Surrogate-model predictions

| Crystal | Method | Remark | Work of separation [J/m²] |
|---|---|---|---|
| CoSi(111) on a MgGeAs2(100) substrate | ML-estimated r2SCAN+rVV10 | this method failed a lab check: work of separation | 2.52 |